# Surrogate-model predictions for possibly hypothetical materials

Formula  Space group  Method  Energy of formation [eV per atom]
Ca3P2O2S6  #12  ML-HSE06  -1.68